Source of all values: a machine-learned model estimating the named method's output, not calculations or measurements. Some random noise has been added.

In this work, the binding energy of the complex (neutral defects, positive means attraction) for a Ca–Zn defect pair (Ca_{Ge}–Zn_{i}) in germanium at the ML-predicted DFT-HSE06 level is about 2.4 eV.
For a system consisting of Au on Ti's site next to Sc on Ti's site in tetragonal SrTiO3 (I4/mcm), the ML-predicted DFT-HSE06 association energy for neutral defects (isolated defects minus complex) is about 0.3 eV.
Our ML-predicted r²SCAN+rVV10 estimate of the separation energy per unit area (after relaxation, impurity kept on the side that minimizes the energy) for a layer of Ru(0001) on a substrate of La2SiO5(-101) with a sheet density of 1.4e15 chlorine atoms per cm² sandwiched between them (remark: this method failed a lab check: a work of adhesion's change between two substrates) is about 1.01 J m⁻².
ML-predicted DFT-HSE06 binding energy E_b for neutral defects (positive if bound) for a complex of an interstitial carbon atom and bismuth replacing sulfur (C_i–Bi_S) in molybdenite (MoS2) (P6_3/mmc, No. 194): about 1.06 eV.
For reference, the ML-predicted DFT-HSE06 incremental interstitial binding energy for one zinc atom in an interstitial position attached to a dopant-vacancy complex of composition Ga4V in diamond cubic Si (Fd3̄m, No. 227) (remark: all defects neutral) is 2.9 eV.
If ML-predicted DFT-HSE06 is used for an interstitial carbon atom bound to a vacancy with four Be on neighbouring lattice sites in diamond cubic elemental silicon (remark: all defects neutral), the resulting interstitial trapping energy is 2.3 eV.
The ML-predicted r²SCAN+rVV10 functional places the work of separation for tetragonal zirconia-type HfO2(001) coated with Ta(110), with carbon at a coverage of 0.70 ML at the boundary (remark: this method failed a lab check: a work of adhesion's change between two substrates) at about 1.4 J m⁻².
The ML-predicted DFT-HSE06 prediction for the association energy for neutral pair from neutral constituents (energy cost of separating the pair) of Cr on Ti's site next to Zn on Sr's site in tetragonal SrTiO3 (I4/mcm) is 0.8 eV.
Turning to Co on Ti's site next to H on O's site in tetragonal SrTiO3 (I4/mcm), the ML-predicted DFT-HSE06 binding energy E_b (positive if bound) for neutral pair from neutral constituents amounts to 1.2 eV.
The entry for a single tellurium atom replacing Si at the buried interface of Ti3Sb-covered Si(001) (remark: an idealized interface) records the ML-predicted DFT-r2SCAN interface segregation energy (referenced to the dopant inside the semiconductor, negative if the best interface site attracts it) as about -1.47 eV.
Method: ML-predicted DFT-HSE06; property: interstitial binding energy (relative to the existing neutral cluster and a distant neutral interstitial, positive if bound); structure: one copper atom in an interstitial position bound to a cluster of three Ga substituted next to a vacancy in diamond-cubic Ge; value: 2.9 eV.
For the Co(0001)/PdCoO2(01-12) interface after the addition of 1.3e15 boron atoms per square centimetre (remark: this method has passed no lab check, and failed one on pairs that react), the ML-predicted r²SCAN+rVV10 separation energy per unit area (after relaxation, impurity kept on the side that minimizes the energy) is 2.8 J m⁻².
ML-predicted r²SCAN+rVV10 predicts the relaxed work of separation (cost per unit area of detaching the film, with the impurity on the more favourable face) for the Sn(100)/ZnAl2O4(001) interface after the addition of hydrogen at a dose of 2.3e14 cm^-2 (remark: this method failed a lab check: a work of adhesion's change between two substrates) to be 0.47 J m⁻².
We consider a vacancy of O next to Mg on Ti's site in anatase TiO2 (I41/amd), for which the ML-predicted DFT-HSE06 binding energy (positive if they attract) (between neutral defects) is about 4.2 eV.
